| crystal | space group | case | functional | remark | result |
|---|---|---|---|---|---|
| Hf4ScN4 | I4/m | (100)-oriented surface | ML-r²SCAN | - | γ_surf 2.05 J/m2 |
| CdS0.75Te0.25–CdS0.625Se0.375 heterointerface, pseudomorphic on GaSb(110) | - | - | ML-HSE06+SOC | this method failed a lab check | valence band offset Ev(first layer) − Ev(second layer) 0.34 eV |
| GaN–Mg0.1875Zn0.8125O heterointerface, pseudomorphic on Al0.625Ga0.375N(0001) | - | - | ML-HSE06+SOC | this method failed a lab check | valence band offset Ev(first layer) − Ev(second layer) 0.06 eV |
| Ta3B4–InGaP2(001) interface | - | - | ML-r²SCAN with HSE06 band edges | this method failed a lab check | Schottky barrier Φn 0.84 eV |
| Hf4C3 | R-3m | (10-110) surface | ML-r²SCAN | - | γ_surf 1.99 J/m2 |
| Al3CdAs3Se | R3m | (11-20)-oriented surface | ML-r²SCAN | - | ionization potential 5.69 eV |
| Cd2TeS9O3 | P1 | - | ML-r²SCAN+rVV10 | - | Tr(κL)/3 of the isotopically pure material at 300 K (BTE, r2SCAN functional) 0.65 W m⁻¹ K⁻¹ |
| AgMnPO4 | P-1 | - | ML-r²SCAN+U+rVV10 | - | heat of formation -2.01 eV/atom |
| amorphous Sb53Sc27La20 oxynitride with 35% N | - | - | ML-HSE06 | a learned potential made the glass | predicted band gap including tail states 3.02 eV |
| TiAl(101) on a TaC(110) (rock salt type) substrate | - | - | ML-r²SCAN+rVV10 | this method failed a lab check | ideal work of separation 4.55 J/m2 |
| Bi2O2Se (bismuth oxyselenide) | P-3m1 | (01-11)-oriented surface | ML-r²SCAN | - | γ_surf 0.39 J/m2 |
| In3PdSr | Cmcm | (111)-oriented surface | ML-PBEsol | - | γ_surf 0.84 J/m2 |